A fitted model's guesses for possibly hypothetical materials (not simulated directly)

| compound | space group | system | method | remark | result |
|---|---|---|---|---|---|
| TaSi<sub>2</sub>N<sub>4</sub> | P6<sub>3</sub>/mmc | P substitutional on Si | an ML model of the study of a defect (r²SCAN, against HSE06's band edges) | further charges may be stable | energy of formation of the defect with the Fermi energy at the gap centre, in the growth limit that favours it 0.80 eV |
| Na<sub>5</sub>NCl<sub>2</sub> | Immm | - | ML-r2SCAN | without LO-TO splitting | maximum zone-center phonon frequency (no LO-TO splitting) 488 cm-1 |
| BaCdAsF | P4/nmm | - | ML-HSE06 | - | optical dielectric constant 6.84 |
| Al<sub>3</sub>Ni | Pm-3n | - | ML-r2SCAN | without LO-TO splitting | maximum zone-center phonon frequency (no LO-TO splitting) 392 cm-1 |
| Cu<sub>2</sub>(PO<sub>4</sub>)F | C2/c | vacancy-mediated F self-diffusion, ion charge: -1, path: the easiest | ML-r²SCAN on a learned potential's paths | - | E<sub>m</sub> 0.13 eV |
| Ga<sub>0.75</sub>In<sub>0.25</sub>As/In<sub>0.25</sub>Al<sub>0.75</sub>As<sub>0.875</sub>Sb<sub>0.125</sub> heterojunction grown on Al<sub>0.5</sub>Ga<sub>0.5</sub>P(001) | - | - | ML-HSE06 with spin–orbit coupling | this method failed a lab check | band offset VBM(In<sub>0.25</sub>Ga<sub>0.75</sub>As) − VBM(In<sub>0.25</sub>Al<sub>0.75</sub>As<sub>0.875</sub>Sb<sub>0.125</sub>) 0.15 eV |
| SrAuCo | Pnma | neutral Sr vacancy, μ_Sr at the Sr-rich limit | ML-r2SCAN | - | defect formation enthalpy ΔH<sub>f</sub> 2.12 eV |
| Mn<sub>2</sub>Co<sub>2</sub>Sn<sub>3</sub>Ge<sub>3</sub> | Pmmn | - | ML-r²SCAN+rVV10 | - | heat of formation -0.04 eV per atom |
| K2In(HBr2)S2 | C2221 | (130) surface | ML-r²SCAN+rVV10 | - | specific surface energy 0.29 J/m^2 |
| PrFe<sub>2</sub>Si<sub>2</sub> | I4/mmm | - | ML-r²SCAN, quasi-harmonic to first order | - | average linear CTE at 300 K (r2SCAN) 9.2 10⁻⁶/K |
| Co(OH)2·H2O | R3 | - | ML-r2SCAN | - | ε(0) 6.52 |
| non-crystalline (SiO<sub>2</sub>)<sub>0.857</sub>(P<sub>2</sub>O<sub>5</sub>)<sub>0.126</sub>(Y<sub>2</sub>O<sub>3</sub>)<sub>0.017</sub> | - | - | ML-r2SCAN | a learned potential made the glass | static dielectric constant 4.23 |
| OsSi<sub>2</sub>P<sub>4</sub> | Pc | (210)-oriented surface, from the bulk band edges | ML-HSE06 | - | IP 5.74 eV |
| Y<sub>2</sub>Ga<sub>3</sub>Al<sub>2</sub> | Cmcm | - | ML-r2SCAN | - | ρ(300 K) 36.9 uOhm cm |
| Li<sub>4</sub>Ca<sub>2</sub>MgGe<sub>2</sub>P<sub>6</sub> | C2/m | Cr substitutional on Mg | ML-HSE06 | further charges may be stable | trap level E<sub>t</sub> − E<sub>v</sub> (1+/0) 0.20 eV |
| Ca<sub>2</sub>MgWO<sub>6</sub> | I4/m | - | ML-r2SCAN | - | ε(0) 21.9 |